* CoGdHgO6Sr(1-12) surface (P-1, triclinic): ML-r2SCAN+rVV10 ionization energy 5.78 eV
* a-Ge53Sb27Te7Se13 (at.%): ML-r2SCAN+rVV10 (remark: a learned potential made the glass) formation energy 0.08 eV/atom
* Ca4CdO5 (C2/m), (100) surface: ML-r²SCAN ionization energy 4.43 eV
* Ca3O9Ru2Zn (P63/mmc, hexagonal): ML-r2SCAN and HSE06 static dielectric constant 25.7
* Hf2In2Ti3 (Cmmm, orthorhombic): ML-r²SCAN shear modulus 56 GPa
* CuF6Sr (P-1, triclinic): ML-r²SCAN (remark: without LO-TO splitting) highest zone-center phonon 613 cm⁻¹
* SrInAs (I41md): ML-r²SCAN bulk modulus 42.0 GPa
* Sr3ScHf2O9 (P-3m1): ML-HSE06 estimated band gap 0.00 eV
* O8Sn3Zn2 (R-3m, rhombohedral): ML-HSE06 estimated band gap 3.24 eV
* Al2GeS (P-4m2, tetragonal), Al/Ge site exchange, charge: 0: ML-r2SCAN+rVV10 energy to exchange two nearby atoms 1.61 eV
* amorphous Si73Al27 oxynitride with 39% N: an ML model of a learned potential density 2.72 g/cm³
* Ca2H6Ru (Fm-3m, cubic): ML-r2SCAN+rVV10 hole mass 15.8 m_e
* a-Ge14Se36S50 (at.%): ML-r2SCAN+rVV10 (remark: a learned potential made the glass) Young's modulus 11.3 GPa
* aluminum antimonide(11-20) surface (P63mc, hexagonal): ML-r²SCAN surface energy 0.57 J/m²
* Ba2GeS4(110) surface (P21/c, monoclinic): an ML model of the study of adsorption in HSE06 (starting from r2SCAN+rVV10's structures) adsorption energy of H by HSE06 1.07 eV
* double-layer Al2Te2O9: ML-r2SCAN+rVV10 (remark: this method failed a lab check) work of separation 0.443 J/m²